ML-r2SCAN+rVV10 with HSE06 band edges predicts that Re(0001) bonded to baddeleyite-type HfO2(−111) has an electron injection barrier of 2.0 eV.
ML-HSE06 predicts that NaGeAlO3 (space group P63, hexagonal) (remark: without LO-TO splitting) has an ω_max(Γ) of 923 cm⁻¹.
ML-r2SCAN predicts that Cu3Ti2Nb2O12 (space group C2/m, monoclinic) has an estimated bandgap energy of 1.0 eV.
ML-r2SCAN gives a crystalline Hf3ZrC4 electrode on Al2O3 (remark: a learned potential made the glass; this method failed a lab check) an effective work function (EWF) of 4.6 eV.